{"compound": "Ga2AlAsTe3", "space_group": "P2221", "method": "ML-r2SCAN meta-GGA", "electron mass (along c) [m_e]": 0.24}
{"compound": "manganese zirconium tungsten oxide (Mn2ZrWO8)", "space_group": "Cmmm, orthorhombic", "method": "ML-r2SCAN+U", "electron mass (along c) [m_e]": 1.9}
{"compound": "Cs2Rb2CdSb2", "space_group": "P1", "method": "ML-r2SCAN+rVV10", "electron mass (along c) [m_e]": 0.25}
{"compound": "C2H8As2F6LiAgO", "space_group": "Cmcm", "method": "ML-r2SCAN+rVV10", "electron mass (along c) [m_e]": 1.5}